# ML estimates for materials that may not exist (not first-principles results)

Task: estimate the ML-RPBE result for the (111) surface plane of Ba2CuMoO6 [Fm-3m, #225].
Answer: RPBE Ead(OOH) 3.65 eV

Q: What does ML-r²SCAN+rVV10 give for SrPdGe3 [I4mm]?
A: The shear elastic modulus is 33.9 GPa.

Task: estimate the ML-r2SCAN result for Ca4Na2O10 [P2_1/c, #14].
Answer: estimated energy band gap 3.53 eV

Q: What does ML-r2SCAN give for AlMg3Nb4O16Rb3 [I-42m, #121] (temperature: 300 K)?
A: The kL (no isotope scattering) is 2.32 W/(m K).